Surrogate-model predictions

alpha-gallium(III) nitride, barium atom occupying a gallium lattice site neighboring a zinc atom occupying a gallium lattice site (BaGa–ZnGa) by ML-predicted hybrid DFT (HSE06) → E_bind (> 0 is attractive) for Ba_Ga[0] + Zn_Ga[-] -> (Ba_Ga-Zn_Ga)[-] 0.43 eV